Surrogate-model predictions

{"compound": "4H-silicon carbide", "system": "Pt_C–Fe_Si pair", "method": "estimated HSE06 hybrid DFT", "pair binding energy (neutral defects, positive if bound) [eV]": 2.54}
{"compound": "baddeleyite-type hafnium oxide", "system": "Mnᵢ–Vac_Hf pair", "method": "ML-estimated HSE06 hybrid DFT", "pair binding energy (Vac_Hf (q = 0) + Mnᵢ (q = +3) -> (Vac_Hf–Mnᵢ) (q = +3), positive if bound) [eV]": 4.37}
{"compound": "monoclinic ZrO2", "space_group": "P21/c", "system": "Ag on Zr's site next to F on O's site", "method": "estimated HSE06 hybrid DFT", "pair binding energy (Ag_Zr (q = -2) + F_O (q = +1) -> (Ag_Zr–F_O) (q = -1), positive if bound) [eV]": 1}
{"compound": "cubic diamond (carbon)", "system": "Coᵢ–Ga_C pair", "method": "estimated HSE06 hybrid DFT", "remark": "shallow levels aren't counted", "ε(0/-1) − Ev [eV]": 4.99}
{"compound": "2H-tungsten diselenide", "space_group": "P6₃/mmc", "system": "Mo_W–Be_W pair", "method": "ML-predicted HSE06 hybrid DFT", "remark": "shallow levels aren't counted", "ε(-2/-3) − Ev [eV]": 1.14}
{"compound": "corundum alumina", "space_group": "R-3c", "system": "Vac_Al-mediated Re_Al diffusion, charge state -1", "method": "ML-r2SCAN meta-GGA", "migration barrier [eV]": 3.13}
{"compound": "rutile tin dioxide", "space_group": "P4₂/mnm", "system": "sulfur diffusing interstitially, charge state -2", "method": "estimated HSE06 hybrid DFT", "migration barrier [eV]": 0.53}
{"compound": "zinc oxide", "system": "Si_Zn–Cl_O pair", "method": "ML-HSE06 hybrid DFT", "pair binding energy (neutral defects, positive if bound) [eV]": -1.72}
{"compound": "aluminum nitride", "system": "Sn_Al–La_Al pair", "method": "ML-HSE06 hybrid DFT", "pair binding energy (n-type limit, EF = Ec, positive if bound) [eV]": 0.35}
{"compound": "gallium phosphide", "system": "tantalum diffusing interstitially, charge state +2", "method": "ML-r2SCAN meta-GGA", "migration barrier [eV]": 1.69}
{"compound": "wurtzite GaN", "space_group": "P63mc", "system": "interstitial C next to interstitial N", "method": "ML-estimated HSE06 hybrid DFT", "remark": "shallow levels aren't counted", "ε(0/-1) − Ev [eV]": 2.83}
{"compound": "2H-MoS2", "space_group": "P63/mmc", "system": "B on Mo's site next to interstitial H", "method": "ML-estimated HSE06 hybrid DFT", "pair binding energy (neutral defects, positive if bound) [eV]": 2.19}
{"compound": "silicon", "system": "Feᵢ–Vac_Si pair", "method": "ML-estimated HSE06 hybrid DFT", "remark": "shallow levels aren't counted", "ε(0/-1) − Ev [eV]": 0.81}
{"compound": "HZO", "space_group": "Pc", "system": "Y_Zr–Sc_Hf pair, chemically ordered alloy", "method": "ML-predicted HSE06 hybrid DFT", "pair binding energy (Sc_Hf (q = +1) + Y_Zr (q = 0) -> (Sc_Hf–Y_Zr) (q = +1), positive if bound) [eV]": 0.93}
{"compound": "tetragonal germanium dioxide", "system": "Vac_Ge–Vac_Ge pair", "method": "ML-HSE06 hybrid DFT", "remark": "shallow levels aren't counted", "ε(0/-1) − Ev [eV]": 1.68}
{"compound": "hafnium silicate", "space_group": "I4₁/amd", "system": "Re_Si–B_Hf pair", "method": "ML-predicted HSE06 hybrid DFT", "remark": "shallow levels aren't counted", "ε(0/-1) − Ev [eV]": 4.67}
{"compound": "beta-gallium oxide", "system": "Naᵢ–Nᵢ pair", "method": "surrogate HSE06 hybrid DFT", "remark": "shallow levels aren't counted", "ε(+1/0) − Ev [eV]": 2.22}
{"compound": "boron nitride", "space_group": "F-43m", "system": "W_B–Ti_B pair", "method": "surrogate HSE06 hybrid DFT", "pair binding energy (neutral defects, positive if bound) [eV]": 1.58}
{"compound": "alpha-quartz SiO2", "space_group": "P3221", "system": "Y on Si's site next to interstitial K", "method": "surrogate HSE06 hybrid DFT", "pair binding energy (Y_Si (q = -1) + Kᵢ (q = +1) -> (Y_Si–Kᵢ) (q = 0), positive if bound) [eV]": 1.43}
{"compound": "2H-WS2", "space_group": "P63/mmc", "system": "Be on W's site next to P on W's site", "method": "ML-HSE06 hybrid DFT", "remark": "shallow levels aren't counted", "ε(-2/-3) − Ev [eV]": 1.16}
{"compound": "Ge", "space_group": "Fd-3m", "system": "Ga migration by the interstitial mechanism, diamond-cubic, charge +3", "method": "surrogate r2SCAN meta-GGA", "migration barrier [eV]": 0.81}
{"compound": "zinc-blende SiGe", "space_group": "F-43m", "system": "Cuᵢ–Vac_Si pair, chemically ordered alloy", "method": "estimated HSE06 hybrid DFT", "pair binding energy (Vac_Si (q = -1) + Cuᵢ (q = +1) -> (Vac_Si–Cuᵢ) (q = 0), positive if bound) [eV]": 1.33}
{"compound": "ordered crystalline IGZO", "space_group": "P2/m", "system": "tungsten diffusing interstitially, charge state +2", "method": "ML-r2SCAN meta-GGA", "migration barrier [eV]": 1.24}
{"compound": "zinc telluride", "system": "silicon diffusing interstitially, charge state 0", "method": "ML-estimated HSE06 hybrid DFT", "migration barrier [eV]": 0.57}